Surrogate-model predictions for known or invented materials:

We ran ML-r2SCAN+rVV10 on glassy SiC:H (50 at.% Si, 11 at.% C and 39 at.% H, 2.382 g/cm3) (remark: a learned potential made the glass) and found that its ΔE_f is 0.20 eV atom⁻¹.

We ran ML-DD-RSH-CAM on an O vacancy in Ba3Ga2(HPO3)6 [R-3] (remark: further charges may be stable) and found that its E(+/0) - E_VBM is 4.33 eV.

When a-Te0.55P0.4Ge0.05 is calculated with ML-r2SCAN+rVV10 (remark: a learned potential made the glass), the ΔE_f is 0.16 eV atom⁻¹.

When amorphous silicon magnesium oxynitride (Si0.95Mg0.05O1.619N0.221) is calculated with ML-r2SCAN with HSE06's shift (remark: a learned potential made the glass; this method failed a lab check), the estimated band gap energy by the Tauc method is 6.31 eV.

We ran ML-r²SCAN on In3YPd8 [R3m] and found that its E_form is -0.57 eV atom⁻¹.

We ran ML-r²SCAN on MgMn10BeO12 [P2_1] and found that its shear elastic modulus is 37.7 GPa.

When a Ge self-interstitial in ordered Sn0.125Ge0.875As [R3m] is calculated with ML-HSE06 (remark: further charges may be stable), the E(0/-) - E_VBM is 0.58 eV.

We ran ML-PBEsol on Co7W [Fm-3m] and found that its intrinsic resistivity at 300 K is 24.1 μΩ·cm.